Compound, Symmetry, Theory, m*_pol (electron) [m₀]
tetragonal BiGa₄La₃Ba₈Te₁₅Se₅, "P-4, No. 81", ML-r2SCAN+rVV10 and r2SCAN, 0.86